Approximate values: calculated results with some random noise added.

Entry for Si on As's site next to a vacancy of As in zinc-blende GaAs (F-43m): approximate DFT-HSE06 transition level above valence band (0/-2) = about 1.2 eV.
What does approximate DFT-HSE06 give for the transition level above valence band (+1/0) of a nearest-neighbor Si_In–v_In pair in zinc-blende InP (F-43m) (remark: Si_In–v_In(+1) can rearrange into a lower defect; the host may rearrange around Si_In–v_In(+1); Si_In–v_In can rearrange into a lower defect)? 0.21 eV.
What does approximate DFT-r2SCAN give for the transition level above valence band (+1/0) of a nearest-neighbor Ga_As–O_As pair in zinc-blende GaAs (F-43m)? -0.12 eV.
If you need the transition level above valence band (0/-1) for a nearest-neighbor Al_C–Ge_C pair in diamond (C), approximate DFT-r2SCAN gives 1.75 eV.
Next is F on O's site next to Ti on Hf's site in HfSiO4 (I41/amd), where approximate DFT-r2SCAN puts the transition level above valence band (+1/0) at about 2.72 eV.
Method: approximate DFT-HSE06; property: transition level above valence band (-2/-3); structure: a nearest-neighbor Ba_Hf–Ta_Hf pair in baddeleyite-type HfO2; value: about 5.2 eV.
According to approximate DFT-HSE06, the transition level above valence band (-1/-2) for a nearest-neighbor O_N–v_B pair in c-BN equals 2.26 eV.
The transition level above valence band (-2/-3) obtained with approximate DFT-r2SCAN for Mg on Zn's site next to a vacancy of In in InGaZnO4 (P2/m, an ordered alloy) (remark: Mg_Zn–v_In(-2) can rearrange into a lower defect; Mg_Zn–v_In(-3) can rearrange into a lower defect; Mg_Zn–v_In can rearrange into a lower defect) is 0.64 eV.
Approximate PBE0 puts the transition level above valence band (-1/-2) for a nearest-neighbor Ge_Al–v_Al pair in w-AlN at about 2.96 eV.
Estimated transition level above valence band (+1/-2) for a nearest-neighbor Si_Sc–v_Sc pair in cubic Sc2O3 (remark: the host may rearrange around Si_Sc–v_Sc(+1)) (approximate PBE0): about 2.17 eV.
Based on approximate DFT-r2SCAN, the transition level above valence band (+1/0) for a nearest-neighbor Ge_Zr–Si_Zr pair in baddeleyite (ZrO2) is estimated at -0.01 eV.
Next is a nearest-neighbor Al_Si–Al_Si pair in c-Si, where approximate DFT-HSE06 puts the transition level above valence band (0/-1) at about 0.66 eV.
The approximate DFT-HSE06 number for the transition level above valence band (+1/0) of Al on Si's site next to F on O's site in ZrSiO4 (I41/amd) is about 0.29 eV.
Next is a nearest-neighbor La_Zr–N_O pair in zircon (ZrSiO4), where approximate PBE0 puts the transition level above valence band (+1/0) at about 1.98 eV.
When a nearest-neighbor Ga_Hf–Ti_Hf pair in HfZrO4 (Pc, ordered arrangement of the alloy atoms) is treated with approximate DFT-r2SCAN, the transition level above valence band (-1/-2) is 3.36 eV.
If you need the transition level above valence band (-1/-2) for Bi on Ge's site next to a vacancy of Ge in diamond-cubic Ge (Fd-3m), approximate DFT-r2SCAN gives 0.45 eV.
